Estimated by a model fitted to DFT

Calculations on Pm-3m LuMg(100) on Fm-3m BaF2(111) with ML-predicted r2SCAN+rVV10 (remark: this method failed a lab check: work of separation) yield a work of separation of 1.13 J/m². Calculations on MgCl$_{2}$(0001) covered by SiS$_{2}$(100) with ML-predicted r2SCAN+rVV10 yield a work of separation of 0.11 J/m². With ML-predicted r2SCAN+rVV10, we obtain for Bi$_{2}$Ru$_{2}$O$_{7}$(111) covered by Ni$_{2}$B(110) a work of separation of 2.61 J/m². Calculations on FePt(001) covered by NbRh$_{3}$(110) with ML-predicted r2SCAN+rVV10 yield a work of separation of 4.93 J/m². With ML-predicted r2SCAN+rVV10, we obtain for TiS$_{3}$(001) covered by NiSi$_{2}$(111) (remark: this method failed a lab check: work of separation) a work of separation of 0.68 J/m². Calculations on ZnSiN$_{2}$(100) covered by ZrSiSe(001) with ML-predicted r2SCAN+rVV10 (remark: this method failed a lab check: work of separation) yield a work of separation of 0.54 J/m². Calculations on Pm-3m PdCu3(111) on P63/mmc Ru(10-10) with ML-predicted r2SCAN+rVV10 yield a work of separation of 4.46 J/m². Calculations on P42/mnm IrO2(110) on Pm-3m VIr3(111) with ML-predicted r2SCAN+rVV10 yield a work of separation of 2.93 J/m². With ML-predicted r2SCAN+rVV10, we obtain for Fm-3m NdS(100) on Pm-3m BaNbO3(100) a work of separation of 2.39 J/m². Calculations on hexagonal NbN(10-11) covered by Cu$_{3}$Au(100) with ML-predicted r2SCAN+rVV10 yield a work of separation of 3.31 J/m². With ML-predicted r2SCAN+rVV10, we obtain for Pnma SrRuO3(100) on P4/mmm TiAl(001) a work of separation of 4.29 J/m². Calculations on P63/mmc PtSb(10-10) on Fm-3m Rh(111) with ML-predicted r2SCAN+rVV10 yield a work of separation of 2.45 J/m². With ML-predicted r2SCAN+rVV10, we obtain for I41/amd YSi2(001) on F-43m InAs(100) (remark: this method failed a lab check: work of separation) a work of separation of 1.55 J/m². Calculations on P4/mmm PdHg(101) on Pnma LaAsTe(001) with ML-predicted r2SCAN+rVV10 (remark: this method failed a lab check: work of separation) yield a work of separation of 1.16 J/m². With ML-predicted r2SCAN+rVV10, we obtain for Cu$_{2}$HgSiTe$_{4}$(001) covered by WSe$_{2}$(0001) a work of separation of 0.28 J/m². With ML-predicted r2SCAN+rVV10, we obtain for VB$_{2}$(10-12) covered by NiB(110) a work of separation of 4.37 J/m². Calculations on I4/mmm Gd2BiO2(001) on Fm-3m TiN(100) with ML-predicted r2SCAN+rVV10 yield a work of separation of 2.03 J/m². With ML-predicted r2SCAN+rVV10, we obtain for Pm-3m LuMg(100) on I4/mmm Ca4Bi2O(001) (remark: this method failed a lab check: work of separation) a work of separation of 1 J/m². Calculations on Co(0001) on RuO2(110) (rutile structure) with ML-predicted r2SCAN+rVV10 (remark: this method has passed no lab check, and failed one on pairs that react) yield a work of separation of 2.8 J/m². With ML-predicted r2SCAN+rVV10, we obtain for NbIr$_{3}$(111) covered by monoclinic MoO$_{2}$(100) a work of separation of 2.7 J/m². Calculations on RuSb$_{2}$(010) covered by Th(111) with ML-predicted r2SCAN+rVV10 (remark: this method failed a lab check: work of separation) yield a work of separation of 2.46 J/m². With ML-predicted r2SCAN+rVV10, we obtain for CuScO$_{2}$(10-10) covered by Pd$_{2}$Si(0001) (remark: this method failed a lab check: work of separation) a work of separation of 1.18 J/m². With ML-predicted r2SCAN+rVV10, we obtain for I41/amd Mo2N(001) on I4/mcm W2B(211) a work of separation of 4.15 J/m². Calculations on LaCuO$_{3}$(01-12) covered by ScSe(100) with ML-predicted r2SCAN+rVV10 yield a work of separation of 5.89 J/m². Calculations on Ni$_{3}$Si(100) covered by Ni(110) with ML-predicted r2SCAN+rVV10 yield a work of separation of 4.72 J/m². Calculations on Pt(111) covered by CuAl(10-1) with ML-predicted r2SCAN+rVV10 yield a work of separation of 4.43 J/m². With ML-predicted r2SCAN+rVV10, we obtain for ZrS$_{3}$(001) covered by KrF$_{2}$(101) a work of separation of 0.21 J/m². With ML-predicted r2SCAN+rVV10, we obtain for Al(111) on PtSi(011) (MnP structure) (remark: this method has passed no lab check, and failed one on pairs that react) a work of separation of 2.13 J/m². Calculations on Bi$_{2}$O$_{2}$Se(112) covered by ZrIr$_{3}$(100) with ML-predicted r2SCAN+rVV10 (remark: this method failed a lab check: work of separation) yield a work of separation of 2.43 J/m². With ML-predicted r2SCAN+rVV10, we obtain for Cu$_{2}$SnTe$_{3}$(010) covered by Sb$_{2}$Te(0001) a work of separation of 0.26 J/m². Calculations on Bi$_{4}$Se$_{3}$(0001) covered by MnIr(110) with ML-predicted r2SCAN+rVV10 yield a work of separation of 1.54 J/m². With ML-predicted r2SCAN+rVV10, we obtain for MnBi(10-10) covered by Sr$_{2}$Nb$_{5}$O$_{9}$(001) a work of separation of 0.86 J/m².